A fitted model's guesses:

We ran ML-DFT-r2SCAN on CaMo3O10 (P21/c) and found that its electronic dielectric constant is 4.32.
We ran ML-r2SCAN+rVV10 on amorphous Te52Hf31Zn17 oxide (remark: a learned potential made the glass) and found that its gravimetric density is 6.48 g/cm3.
When MgPd4Al2 (I4/mmm) is calculated with ML-DFT-r2SCAN, the enthalpy of formation is -0.75 eV per atom.
When a neutral oxygen-site vacancy in Cs2BaHfW2O9 (P3m1) (O-rich) is calculated with ML-DFT-r2SCAN, the defect formation enthalpy ΔHf is 6.24 eV.
When Ba2Ca3Mg3Ti2N8 (Cm) is calculated with ML-DFT-r2SCAN, the effective hole mass is 2.11 m_e.
When NiAl(110)/ZnTiO3(10−14) (ilmenite type) is calculated with ML-r2SCAN+rVV10 with HSE06 band edges, the electron barrier height is 1.16 eV.
We ran ML-DFT-PBEsol on CoCa (Cmcm) and found that its estimated bandgap is 0.00 eV.
When Hf4Cu5Ni3Os2Rh4 (Cm) is calculated with ML-DFT-r2SCAN, the enthalpy of formation is -0.39 eV per atom.
When the (10-14) facet of Li3Tl5S4 (R-3m) is calculated with ML-DFT-r2SCAN, the surface energy per unit area is 0.19 J m⁻².
We ran an ML model of a dielectric-dependent hybrid + spin-orbit coupling on the NaTaO3/KTaO3 heterojunction, pseudomorphic on NaTa0.75Nb0.25O3(001) (remark: this method failed a lab check) and found that its CBO (KTaO3 − NaTaO3) is -0.49 eV.
We ran ML-DFT-HSE06 on antisite sulfur on the boron sublattice in MgScB4AuS9 (Pn-3) (remark: further charges may be stable) and found that its (+1/0) donor level above the valence band is 1.01 eV.
We ran ML-r2SCAN+rVV10 with HSE06 band edges on I-42d CuInS2(101) on F-43m InAs(100), fit 3 and found that its VBO (CuInS2 − InAs) is -0.37 eV.
When Y4BiSb2P (P-6m2) is calculated with ML-DFT-r2SCAN, the shear modulus of elasticity is 42.6 GPa.
When NbPdRuTi (Pmmm) is calculated with ML-DFT-r2SCAN, the estimated bandgap is 0.00 eV.
We ran ML-DFT-r2SCAN on the (11-22) facet of In2GaAlO6 (P-6m2) and found that its VBM depth below vacuum is 6.33 eV.
We ran ML-DFT-r2SCAN on Ca2Mg6Cu5Sb4Ir3Rh2 (P-1) and found that its enthalpy of formation is -0.45 eV per atom.